Rough figures, taken from calculations and perturbed at random.

Q: What is the approximate HSE06 hybrid DFT association energy for neutral defects (energy released on pairing) for the Si_Al-C_N associate in wurtzite aluminum nitride? A: 4.6 eV.
This section concerns Si in place of Ga or In at the interface of In0.5Ga0.5P on GaAs(001) (1.56×10¹⁴ per cm²), whose E_seg (relative to bulk In0.5Ga0.5P) in approximate r2SCAN meta-GGA is 0.17 eV.
The table lists the approximate HSE06 hybrid DFT metastable (2+/1+) defect level above the top of the valence band for the Si_N-Hf_Si associate in β-silicon nitride as about 0.9 eV.
We report the approximate PBE0 (1+/0) defect level above the top of the valence band for Mg on Al's site next to interstitial H in theta-Al2O3 (C2/m) as 0.54 eV.
In approximate HSE06 hybrid DFT, the E_seg (relative to bulk Si0.75Ge0.25) associated with F in an interfacial interstitial site of the Si-on-Si0.75Ge0.25(001) heterostructure (1.66×10¹⁴ cm⁻²) (remark: the alloy is an ordered stand-in) is -0.04 eV.
Note on vacancy-mediated silicon diffusion on the indium sublattice in zincblende indium phosphide (F-43m, q=-2): peak energy of the highest guest-atom jump with approximate r2SCAN meta-GGA is 2.51 eV.
According to approximate r2SCAN meta-GGA, the energy change on moving the impurity from bulk silicon to the interface for the Si-on-Si0.75Ge0.25(001) heterojunction with C incorporated on an interfacial Ge or Si lattice site (0.41×10¹⁴ cm⁻²) (remark: the alloy is an ordered stand-in) equals about -0.13 eV.
If approximate HSE06 hybrid DFT is used for the V_W-Cl_Se associate in 2H-tungsten diselenide, the resulting association energy for neutral defects (energy released on pairing) is 2.7 eV.
With approximate HSE06+SOC, the valence band offset ΔEv (positive if lower in Si0.90625Ge0.0625Sn0.03125) for the Si1−xGex (x = 0.5625)–Si0.90625Ge0.0625Sn0.03125 heterointerface on Si0.25Ge0.75(001) is 0.30 eV.
